Estimates from a network trained on simulations for known or invented materials

Y$_{2}$MgPd$_{2}$V (Ibam) / ML-r2SCAN / R at λ = 550 nm: 56.6 %
O$_{6}$Ni$_{2}$Cu (Immm) / ML-r2SCAN / R at λ = 550 nm: 39.6 %
Y3Mo2Si3 (Cmcm) / ML-r2SCAN / R at λ = 550 nm: 47.0 %
Ca4Y8Ni2Ge3Pd (I422) / ML-r2SCAN / R at λ = 550 nm: 46.1 %